Machine-learning estimates, not calculations

{"formula": "fluorite CaF2", "case": "first-neighbour pair formed by the Y_Ca substitutional defect and interstitial Mn", "xc": "ML-estimated HSE06", "remark": "shallow levels aren't counted", "+1/0 thermodynamic level below the CBM [eV]": 1.96}